Estimates, from a fitted model

Columns: ML-estimated thermal conductivity λ [W/(cm K)]; ML-estimated melting temperature T_m [K]; ML-estimated Debye characteristic temperature [K]; ML-estimated elastic modulus [GPa]; ML-estimated modulus of compression [GPa]
Sr2Y3Ga9O20 is 0.030, 1900, 430, 127, 122
Sr3MgSiNi6As8 is 0.11, 1400, 270, 96, 74
InSbS [P213] is 0.020, 960, 200, 43.1, 34.7
Al2Hf2O7 [Fd-3m] is 0.030, 2400, 600, 324, 220
Ca2ZnP2 is 0.031, 1600, 400, 93, 59
LiPbBi is 0.17, 600, 110, 27.6, 31.9
Dy3NbS7 is 0.008, 1800, 300, 101, 76
CaRe2 is 0.19, 2200, 260, 166, 175